ML estimates for real and hypothetical materials (not simulated directly):

[ML-GW (G0W0@r2SCAN)] BaSrTi2Ge2O10 in Cmc21: predicted energy band gap = 4.90 eV
[ML-r2SCAN+rVV10 with HSE06 band edges] Pm-3m RbMnF3(100)/P63/mmc WS2(0001) heterointerface: VBO (RbMnF3 − WS2) = -0.81 eV